Learned estimates of DFT results for possibly hypothetical materials (not simulated directly).

We ran ML-r2SCAN with HSE06's shift on amorphous Zr76Lu24 oxide (remark: a learned potential made the glass; this method failed a lab check) and found that its predicted Tauc gap is 5.1 eV.
When the (111) cubic K2SeBr6 surface [Fm-3m] (from the bulk band edges) is calculated with ML-HSE06, the ionization potential is 6.6 eV.
We ran ML-r2SCAN+rVV10 with HSE06 band edges on Zn(0001) on BaO(110) (rock salt structure) and found that its electron barrier is 0.6 eV.
When Ca2NbN3 [Cmce] is calculated with ML-HSE06, the predicted band gap is 2.9 eV.
When cubic BaTe (100) with a tetragonal YB4 (100) overlayer is calculated with ML-r2SCAN+rVV10 with HSE06 band edges (remark: this method failed a lab check), the electron barrier is 0.6 eV.
We ran ML-r2SCAN+rVV10 on orthorhombic AgLiZnGeSe4 [Cmc21] (remark: without LO-TO splitting) and found that its top optical phonon is 343 cm⁻¹.
When rhombohedral AcCuF6 [R-3m] is calculated with ML-HSE06, the predicted band gap is 4.0 eV.
We ran ML-r2SCAN on the (001) surface of TiTa4Mo5 [P4/mmm] and found that its work function is 3.7 eV.
We ran ML-HSE06 on monoclinic Fr3Rb2IO6 [C2/m] and found that its energy of formation is -1.1 eV per atom.
When the (100) tetragonal Ca2PbO4 surface [I4/mmm] is calculated with ML-r2SCAN, the surface energy is 0.8 J/m².
We ran ML-r2SCAN on tetragonal NaAcW2Se8 [I-4] and found that its energy of formation is -0.9 eV per atom.
We ran ML-r2SCAN on the (110) surface of FeMn2Ga [Fm-3m] and found that its surface energy is 1.6 J/m².
We ran ML-r2SCAN on hexagonal BaMgOTe [P63mc] and found that its shear modulus is 22 GPa.
When a-Te0.67S0.33 is calculated with ML-r2SCAN with HSE06's shift (remark: a learned potential made the glass; this method failed a lab check), the predicted Tauc gap is 0.6 eV.
We ran ML-r2SCAN+rVV10 on EuMg5Zn5BiAs4 [P3] and found that its bulk modulus is 60 GPa.
We ran an ML model of a dielectric-dependent hybrid + SOC on a PbZr0.75Sn0.25O3/PbSnO3 heterostructure, strained to La0.5Bi0.5GaO3 (001) (remark: this method failed a lab check) and found that its hole barrier from the first layer into the second is 0.3 eV.
When amorphous silicon yttrium oxynitride (Y/(Si+Y) = 0.24, N/(N+O) = 0.43) is calculated with ML-r2SCAN (remark: a learned potential made the glass), the static dielectric constant is 10.
We ran ML-r2SCAN+rVV10 with HSE06 band edges on cubic ZnS (111)A/α-CdP2 (100) and found that its valence offset (film less substrate) is -0.8 eV.
We ran ML-r2SCAN+rVV10 on a Mg (0001)/ZrO2-terminated BaZrO3 (001) stack (remark: this method failed a lab check) and found that its work of separation is 0.8 J/m².
We ran ML-r2SCAN on the (0001) trigonal Sm2AlH2 surface [P-3m1] and found that its surface energy is 0.9 J/m².
When a cubic FeNi3 (110)/TiSi2 (001) [Fddd] stack, coincidence cell 2 is calculated with ML-r2SCAN+rVV10 (remark: this method failed a lab check), the work of separation is 4.4 J/m².
When the (0001) hexagonal CaAuBi surface [P63mc] is calculated with an ML model of the study of adsorption in HSE06+D4 (starting from r2SCAN's structures), the adsorption energy of S by HSE06+D4 is -1.6 eV.
We ran ML-HSE06 + SOC on In0.4375Al0.5625As0.8125P0.1875/Hg0.6875Mg0.3125S0.6875Se0.3125 on GaSb(110) (remark: this method failed a lab check) and found that its electron barrier from the first layer into the second is -0.7 eV.
When orthorhombic LaBi2 [Cmce] is calculated with ML-r2SCAN+rVV10, the bulk modulus is 54 GPa.